crystal & functional & remark & result \\
\hline
orthorhombic SrZrO$_{3}$ (001) on a β-Ba$_{2}$TiO$_{4}$ (010) substrate & ML-r2SCAN+rVV10 & this method failed a lab check & separation work 1.09 J/m² \\
amorphous 51.5ZrO$_{2}$–22.7Al$_{2}$O$_{3}$–25.8HfO$_{2}$ (mol%) & ML-r2SCAN+rVV10 & a learned potential made the glass & formation energy E$_{f}$ -3.53 eV atom⁻¹ \\